Surrogate-model predictions

{"formula": "monoclinic HfO2", "case": "interstitial bismuth diffusion, 1- charge state", "xc": "ML-estimated HSE06", "migration barrier [eV]": 1.79}
{"formula": "hexagonal GaN", "case": "barium atom occupying a gallium lattice site next to a carbon atom occupying a nitrogen lattice site", "xc": "ML-predicted HSE06", "binding energy of the complex (isolated defects minus complex) for neutral defects [eV]": 1.04}
{"formula": "4H-SiC", "case": "oxygen atom occupying a carbon lattice site next to a palladium atom occupying a carbon lattice site", "xc": "ML-predicted HSE06", "remark": "shallow levels aren't counted", "transition level ε(-/2-) measured from the VBM [eV]": 3}